Estimates, from a fitted model

For each compound: ML-estimated electron effective mass [m0]; ML-estimated energy gap [electron volts]; ML-estimated high-frequency dielectric constant; ML-estimated Debye temperature θ_D [K]
In0.29Ga0.71P | 0.15, 2.18, 9.1, 390
Sc0.44Cd1.45Sn0.45B0.66O4 | 0.37, 3.38, 3.70, 390
K3BaO6 | 1.5, 3.34, 2.66, 260
Cd0.99Zn0.01S | 0.19, 2.45, 5.2, 220
Zn3GaFeO6 | 4.0, 2.50, 4.18, 500
LiErS2 [R-3m] | 0.51, 3.58, 5.1, 310
Cd0.29Ba1.16In1.1Sn0.45O4 | 0.33, 3.26, 3.99, 350
Ba5Ge2N6 | 0.55, 1.86, 5.8, 260
Sb1.3Cr0.7Te3 | 0.36, 0.13, 29.3, 170
Al2InGa2Sb5 | 0.069, 1.00, 12.4, 260
Al5CsS8 [No. 227] | 0.65, 3.65, 4.62, 320
CsHgSb | 0.08, 0.48, 10.7, 130
BiO0.1Te0.9Br | 0.19, 0.62, 10.4, 130
Cs2As8Se3 | 0.59, 1.45, 7.5, 150
In5Ga3Sb8 | 0.020, 0.31, 15.1, 220
CsZnI3 | 0.49, 4.00, 3.56, 110
Sr0.98La0.02SnO3 | 0.38, 4.39, 3.82, 500
Mg3Sb5Ag9 | 0.28, 0.33, 18.3, 180
Se0.8Te0.2O2 [No. 92] | 1.4, 3.68, 4.63, 230
YbAuSe2 | 1.1, 1.27, 9.1, 160
SrSb | 0.26, 0.45, 8.9, 210
RbYbCd2O4 | 17, 3.42, 4.09, 310
Rb5SiP3 | 0.38, 1.56, 5.2, 170
Cd1.15In1.7Sn0.12Hf0.03O4 | 0.22, 3.18, 4.09, 360